crystal, space group, case, functional, remark, result
KTaₓNb₁₋ₓO₃ (x = 0.75)/SrZrO₃ on a (001) Ba₀.₅Pb₀.₅TiO₃ substrate, -, -, an ML model of a dielectric-dependent hybrid + spin-orbit coupling, this method failed a lab check, electron barrier from the first layer into the second 2.16 eV
Mn₃W₃Se₂O₁₆, "I4mm, No. 107", -, ML-r2SCAN+U and HSE06, -, static dielectric constant 13.8
Al₂Se₂S, "Immm, No. 71", "(010) surface plane, from the bulk band edges", ML-DFT-HSE06, -, ionization potential 6.33 eV
amorphous Ga₀.₅₅In₀.₂₆W₀.₁₉O₁.₇₈, -, -, ML-DFT-r2SCAN, a learned potential made the glass, static dielectric constant 12.4
Se₁₈H₁₂Dy₂O₁₄, "P1̄, No. 2", -, ML-r2SCAN+rVV10, -, electron effective mass 3.3 m_e
Sr-terminated SrHfO₃ (010) covered by CuPd (110), -, -, ML-r2SCAN+rVV10 with HSE06 band edges, -, electron barrier 3.03 eV
Y₃CaIn₄, "R3̄m, No. 166", (011̄8) surface plane, ML-RPBE, -, adsorption energy of OH by RPBE -1.96 eV
Cs₂CdGeTe₄, "Fddd, No. 70", (012) surface plane, ML-r2SCAN+rVV10, -, surface energy 0.22 J/m2
Fm3̄m Au (110) on a Fm3̄m Mg₂Ge (111) substrate, -, -, ML-r2SCAN+rVV10, this method failed a lab check, work of separation 1.91 J/m²
Zn₂SiO₄-II, -, As replacing O (As_{O}), ML-DFT-HSE06, further charges may be stable, transition level above valence band (0/-1) 3.52 eV
BaPd2Zn3, P6/mmm, -, ML-r2SCAN+rVV10, -, shear modulus 26.9 GPa
C12H18Ac2N2NiO20, P-1, -, ML-r2SCAN+U+rVV10, -, hole mass 11.9 m_e
La₆SnTe₅, "C2/m, No. 12", -, ML-r2SCAN+rVV10, -, shear modulus 28.6 GPa
P3̄1m SrSb₂O₆ (112̄0) on a Fm3̄m NaBr (100) substrate, -, -, ML-r2SCAN+rVV10, this method failed a lab check, work of separation 0.56 J/m²
ZnSiN₂, "Pna2₁, No. 33", -, "ML-r2SCAN+rVV10, quasi-harmonic to first order", -, mean linear thermal expansion at 300 K by r2SCAN 3.8 10⁻⁶/K
Fm3̄m Co₂MnSi (110) deposited on Pmc2₁ AlGaN₂ (010) [wurtzite (10-10)], -, -, ML-r2SCAN+rVV10 with HSE06 band edges, this method failed a lab check, electron barrier 2.03 eV
Se₇H₅Cl₂O₂Re, "P2₁/m, No. 11", -, ML-r2SCAN+rVV10, -, shear modulus 7.1 GPa
Cd₃Cu₂Al₂O₅S₂, "I4/mmm, No. 139", (103) surface plane, ML-DFT-r2SCAN, -, surface energy 0.84 J/m2
BaHf2Nb2Ag2F26, C2, -, ML-r2SCAN+rVV10, -, hole mass 16.9 m_e
SrN₂P₂, "P6₃/mmc, No. 194", -, "ML-HSE06 with spin-orbit coupling where it matters, over all directions", -, electron effective mass 0.43 m_e
Li2CaBi2Nb4O15, Cmc21, -, ML-DFT-r2SCAN, -, mean lattice thermal conductivity with one isotope of each element at 300 K by the Boltzmann equation in r2SCAN 1.53 W/(m K)
Ca₃TiAlCu₉, "I4/m, No. 87", -, ML-DFT-r2SCAN, -, bulk modulus 80 GPa
RhTe2 on GaAs(110), -, -, ML-r2SCAN with HSE06 band edges, this method failed a lab check, electron barrier 0.79 eV
ZrAl3 on diamond(001), -, -, ML-DFT-r2SCAN, -, interface energy 3.78 J/m²